Approximate values: calculated results with some random noise added.

The short answer is that the approximate HSE06 transition level below conduction band (+2/0) for the Cl_O-Cl_O associate in alpha-aluminum(III) oxide (R3̄c) is about 0.8 eV.
For the electron barrier from the first layer into the second of the AlₓGa₁₋ₓSb (x = 0.3125)/AlₓGa₁₋ₓSb (x = 0.125) heterojunction on AlAs₀.₃₇₅Sb₀.₆₂₅(001), approximate HSE06 with spin–orbit coupling yields about 0.10 eV.
System: migration of the Sb interstitial in garnet Y₃Al₅O₁₂ (Ia3̄d, q=-1) (remark: In r2SCAN a form with the displaced host atom further from the guest, or the host further rearranged, lies up to 0.4 eV below the lowest compact form; The lowest form's or the saddle's largest moves, in the smaller cell and then in HSE06, add up to over 0.8 Å, so HSE06's value is less sure); functional: approximate HSE06; migration barrier (in all three dimensions): about 0.85 eV.
With approximate HSE06, the binding energy (positive if they attract) (between neutral defects) for the v_O-Al_Ge associate in alpha-quartz germanium(IV) oxide (P3₁21) is about 1.01 eV.
With the approximate r2SCAN functional, the top of the highest hop in which the guest moves for N-vacancy-assisted migration of N-site P in hexagonal boron nitride (P6₃/mmc, q=+1) works out to 4.78 eV.
With approximate HSE06, the binding energy (positive if they attract) (Mg_C(-1) + H_i(0) → Mg_C–H_i(-1)) for the Hᵢ-Mg_C associate in cubic diamond (carbon) is about 3.41 eV.
